Estimates, from a fitted model

# ML-estimated highest phonon frequency ω_max [wavenumbers]; ML-estimated Debye characteristic temperature [K]
NaZn₀.₂₃Sn₁.₇₇O₄: 758 441
Ga4C3: 746 522
RbAlH4: 1845 235
KLiWO₄ (F-43m): 952 243
GdPb₂: 129 154
YbP₂: 403 320
Cs₂NaY₀.₉₈Cr₀.₀₂Cl₆: 283 200
Rb₀.₄Cs₀.₆I: 78.2 115
Rb₂NaGdH₆: 1242 272
HgBa₂Se₃: 188 176
MgB: 762 748
YFeSi₂O₇: 1066 591
Na₂PtN₂: 806 321
Ba₁.₉₄Mn₀.₀₆N: 366 120
YbGd₂Ge₂AsO₁₁: 900 414
Cs₂PtN₂: 1073 143